compound	symmetry	functional	distance to the next conduction band of its spin [eV]
NaCoPO4	Pnma	ML-r²SCAN+U	0.00
RbTlRuF6	P2/c, monoclinic	ML-r²SCAN	0.01
CoCuF5	P21/c, monoclinic	ML-r²SCAN	0.02
Cu3Ni(OH)6Cl2	R-3m, rhombohedral	ML-r²SCAN+U	0.02